{"compound": "Zn2Ga2CuNiRu10", "space_group": "Amm2", "method": "ML-r2SCAN", "E_form [eV atom⁻¹]": -0.01}